According to ML-DFT-r2SCAN, Bi2 Se5 Si1 in P-1 has a clamped-ion permittivity ε<sub>∞</sub> computed with the r2SCAN functional of 10.1.
At the ML-DFT-r2SCAN level, In7As5Te3 in P1 shows a high-frequency dielectric constant of 11.3.
At the ML-DFT-r2SCAN level, ordered Cd<sub>0.8</sub>Zn<sub>0.2</sub>S in Cmc2<sub>1</sub> shows a high-frequency dielectric constant of 5.44.
At the ML-DFT-r2SCAN level, Ba2 Bi2 O5 in P2<sub>1</sub>/m shows a high-frequency dielectric constant of 4.23.
According to ML-DFT-r2SCAN, Cs1 Li1 O6 V2 in C2/c has a clamped-ion permittivity ε<sub>∞</sub> computed with the r2SCAN functional of 3.06.
At the ML-DFT-r2SCAN level, Na1 P2 S6 V1 in Fdd2 shows a high-frequency dielectric constant of 5.05.
At the ML-PBEsol+U level, Hg3 Mg9 O4 Se8 in Pnma shows a high-frequency dielectric constant of 6.41.
According to ML-r²SCAN and r²SCAN+rVV10, Ba1 Cd2 P2 in P-3m1 has a high-frequency dielectric constant of 10.1.
At the ML-r²SCANh level, Mo1 O16 P4 Y3 in P1 shows a high-frequency dielectric constant of 3.05.
According to ML-r²SCANh, Cd1 Ga1 In1 Se4 in I-4 has a high-frequency dielectric constant of 6.29.
At the ML-DFT-HSE06 level, F3 Ni1 in P2/m shows a high-frequency dielectric constant of 3.16.
According to ML-DFT-r2SCAN, Gd1 Na1 O4 Ti1 in Cmce has a high-frequency dielectric constant of 4.19.
At the ML-DFT-HSE06 level, F7 K3 Ti1 in P4/mbm shows a high-frequency dielectric constant of 2.09.
At the ML-HSE06, on the structure from r²SCAN+rVV10 level, Cr1 Li1 S2 in P4/mbm shows a high-frequency dielectric constant (HSE06) of 7.64.
According to ML-r²SCAN and r²SCAN+rVV10, In2 Mg1 S1 Te3 in P1 has a high-frequency dielectric constant of 7.00.
According to ML-DFT-r2SCAN, Li4 Mn2 S11 Sn3 Sr1 in P-4 has a high-frequency dielectric constant of 4.81.
At the ML-r²SCAN and r²SCAN+rVV10 level, Br3 Na1 in Pnma shows a high-frequency dielectric constant of 3.86.
According to ML-r²SCANh, In1 O5 Sc1 Si1 in I-4m2 has a high-frequency dielectric constant of 3.49.
At the ML-r²SCAN+U and HSE06 level, Ba3Er2O5Te in P21/m shows a high-frequency dielectric constant of 4.39.
At the ML-DFT-r2SCAN level, B3 H18 N2 Te1 in R-3 shows a clamped-ion permittivity ε<sub>∞</sub> computed with the r2SCAN functional of 2.68.
At the ML-DFT-HSE06 level, Cl5 La5 Se2 Te3 in C2 shows a high-frequency dielectric constant of 6.66.
At the ML-r²SCAN0 level, O4 Pb1 W1 in P2<sub>1</sub>3 shows a high-frequency dielectric constant of 3.52.
At the ML-DFT-HSE06 level, Cr1 O3 in P2<sub>1</sub>/c shows a high-frequency dielectric constant of 3.61.
At the ML-DFT-HSE06 level, As2 O9 Si3 in Pc shows a high-frequency dielectric constant of 2.61.
At the ML-DFT-HSE06 level, Rb2HgO2 in Pbam shows a high-frequency dielectric constant of 2.97.
According to ML-DFT-HSE06, Li2 S4 Sc1 Tl1 in I-4 has a high-frequency dielectric constant of 4.68.
At the ML-DFT-HSE06 level, C12H18N2O4 in P21 shows a high-frequency dielectric constant of 2.48.
According to ML-DFT-HSE06, Cl4 Mg1 Na2 in Pbam has a high-frequency dielectric constant of 2.58.
At the ML-DFT-r2SCAN level, Br4 F2 O9 Te6 in C2/c shows a clamped-ion permittivity ε<sub>∞</sub> computed with the r2SCAN functional of 4.73.
According to ML-DFT-r2SCAN, Mg2 Mn1 Se3 in Imm2 has a clamped-ion permittivity ε<sub>∞</sub> computed with the r2SCAN functional of 4.64.
At the ML-DFT-HSE06 level, Bi1 Na1 S2 in P2/c shows a high-frequency dielectric constant of 8.2.
At the ML-HSE06, on the structure from r²SCAN level, Gd1 O3 Y1 in P6<sub>3</sub>cm shows a high-frequency dielectric constant (HSE06) of 3.69.